Task: estimate the ML-r²SCAN+rVV10 result for cubic RbH(100) on a rhombohedral NaTlO2(10-14) substrate.
Answer: interfacial dipole -1.89 eV

Task: estimate the ML-r²SCAN+rVV10 result for triclinic HfZrO4(001) [baddeleyite (001)] on a M'-type GdTaO4(010) substrate.
Answer: interfacial dipole 0.24 eV

Task: estimate the ML-r²SCAN+rVV10 result for orthorhombic Ir2Si(001) on a monoclinic LaTaO4(001) substrate, lattice match 2.
Answer: interfacial dipole 1.71 eV

Q: What does ML-r²SCAN+rVV10 give for A15 W(111) on an orthorhombic Si2N2O(100) substrate?
A: The interfacial dipole is -3.76 eV.

Q: What does ML-r²SCAN+rVV10 give for R-3m Ba3V2O8(0001) on C2/c BiVO4(110), fit 3?
A: The interfacial dipole is -1.72 eV.

Task: estimate the ML-r²SCAN+rVV10 result for cubic Sc3InN(100) on a cubic CdSe(110) substrate, lattice match 3.
Answer: interfacial dipole -1.17 eV

Task: estimate the ML-r²SCAN+rVV10 result for cubic BaSnO3(100) on a trirutile MgSb2O6(100) substrate.
Answer: interfacial dipole -2.11 eV

Q: What does ML-r²SCAN+rVV10 give for monoclinic BaBiO3(20-1) on a 6H SiC(0001)A substrate, lattice match 4?
A: The interfacial dipole is -0.70 eV.

Task: estimate the ML-r²SCAN+rVV10 result for tetragonal Sn(100) on an orthorhombic MgSiN2(010) substrate.
Answer: interfacial dipole 0.27 eV

Task: estimate the ML-r²SCAN+rVV10 result for R-3m Sb2Te2Se(0001) on Pnma SrZnO2(001).
Answer: interfacial dipole 0.05 eV

Task: estimate the ML-r²SCAN+rVV10 result for P63/mmc K3P(0001) on Pm-3m BaZrO3(100).
Answer: interfacial dipole -1.00 eV

Q: What does ML-r²SCAN+rVV10 give for orthorhombic InOF(101) on a cubic ZnTe(110) substrate?
A: The interfacial dipole is 0.01 eV.

Task: estimate the ML-r²SCAN+rVV10 result for cubic PbSe(110) on an orthorhombic In4Se3(010) substrate.
Answer: interfacial dipole -0.17 eV

Task: estimate the ML-r²SCAN+rVV10 result for orthorhombic PdF4(110) on a tetragonal CuInSe2(103) substrate.
Answer: interfacial dipole 3.69 eV

Task: estimate the ML-r²SCAN+rVV10 result for B1 KF(100) on an orthorhombic BaMgF4(010) substrate.
Answer: interfacial dipole -1.33 eV

Task: estimate the ML-r²SCAN+rVV10 result for trigonal CaZn2P2(10-11) on a hexagonal BaAgP(0001) substrate.
Answer: interfacial dipole 1.76 eV

Q: What does ML-r²SCAN+rVV10 give for cubic GaP(110) on a mullite-type Bi2Al4O9(001) substrate, lattice match 2?
A: The interfacial dipole is 1.57 eV.

Task: estimate the ML-r²SCAN+rVV10 result for orthorhombic GdAlO3(110) on a cubic Si(100) substrate, lattice match 2.
Answer: interfacial dipole -1.92 eV

Q: What does ML-r²SCAN+rVV10 give for cubic RbCl(100) on an orthorhombic perovskite LaCrO3(100) substrate?
A: The interfacial dipole is -1.39 eV.

Task: estimate the ML-r²SCAN+rVV10 result for Fd-3m Si(110) on I4/mmm Sm2O2Te(103).
Answer: interfacial dipole 1.76 eV

Q: What does ML-r²SCAN+rVV10 give for orthorhombic SrZrO3(001) on a sulvanite-type Cu3TaTe4(110) substrate?
A: The interfacial dipole is -0.39 eV.

Task: estimate the ML-r²SCAN+rVV10 result for cubic Cs2PtCl6(110) on a cubic SrTiO3(100) substrate.
Answer: interfacial dipole -0.16 eV

Task: estimate the ML-r²SCAN+rVV10 result for Fm-3m CoSi2(110) on I-42d CuAlTe2(110).
Answer: interfacial dipole 0.53 eV

Q: What does ML-r²SCAN+rVV10 give for D03 Fe3Si(110) on a cubic BaSnO3(110) substrate?
A: The interfacial dipole is 0.30 eV.

Task: estimate the ML-r²SCAN+rVV10 result for orthorhombic RuP2(101) on a monoclinic ZnAs2(100) substrate.
Answer: interfacial dipole 0.76 eV

Task: estimate the ML-r²SCAN+rVV10 result for Fm-3m RbH(100) on P41212 SiO2(101).
Answer: interfacial dipole -3.28 eV

Q: What does ML-r²SCAN+rVV10 give for fcc Cu(111) on a tetragonal KGa3(112) substrate?
A: The interfacial dipole is 1.44 eV.

Q: What does ML-r²SCAN+rVV10 give for B3 AlSb(110) on a cubic GaAs(110) substrate?
A: The interfacial dipole is -0.17 eV.

Task: estimate the ML-r²SCAN+rVV10 result for P21/c La2SiO5(010) on Pnma YF3(111).
Answer: interfacial dipole -0.49 eV

Task: estimate the ML-r²SCAN+rVV10 result for monoclinic Pt6Si5(001) on a tetragonal BaZrN2(001) substrate.
Answer: interfacial dipole 3.95 eV

Q: What does ML-r²SCAN+rVV10 give for monoclinic La2SiO5(100) on a K2NiF4-type Ba2ZrS4(001) substrate, lattice match 2?
A: The interfacial dipole is -0.51 eV.

Task: estimate the ML-r²SCAN+rVV10 result for β-TeO3(0001) on an orthorhombic Ag3AsS4(010) substrate.
Answer: interfacial dipole 2.13 eV